Estimates, from a fitted model

For each compound: ML-estimated elastic stiffness constant C44 [GPa]; ML-estimated heat of formation [eV/atom]
ErFe10S2: 70, -0.29
Mn₃Tl₆Sb₂Se₃S₈: 11.2, -0.50
intermetallic Ta₀.₄W₀.₆: 107, -0.10
Sr₁.₃₅La₀.₆₅CrWO₆: 70, -2.8
InFeTeO₆: 79, -1.6
lead magnesium niobium oxide PbMg₀.₁₆Nb₀.₈₄O₃: 53, -2.3
ScAgBr4: 6.5, -1.5
Fe3.52Ni0.48: 111, -0.01
cubic yttrium hafnium oxide Y₀.₄Hf₀.₆O₁.₉₀₉ (No. 225): 89, -3.9
Zn0.74Ni0.126Ca0.054Mg0.08Al2O4: 141, -3.1
Fe2.925Ca0.081Mg0.069Al1.9Ge2.4Si0.6O12: 88, -2.3
intermetallic Nb₃Rh₀.₂₂Au₀.₇₈: 60, -0.14
NbC2: 178, -0.34
manganese nickel germanide Mn₂₃Ni₅₄Ge₂₃: 92, -0.33
praseodymium oxide PrO₆: 12.1, -1.2
cubic Sr(BrO₃)₂ (strontium bromate) (No. 205): 16.9, -0.8
ScB₁.₇₇₃Ge₀.₁₉₇: 163, -1.0
CrAlPt: 48.7, -0.61
intermetallic Ga₀.₀₂₄Al₀.₇₇₆Co₆.₃₂W₀.₈₈: 158, -0.10
tetragonal intermetallic CeRu₂Sn₂ (No. 139): 45.8, -0.51